Neural-network predictions for known or invented materials.

When monoclinic In2PbTe4 in No. 4 is calculated with ML-r2SCAN+rVV10, the shear modulus is 12.0 GPa.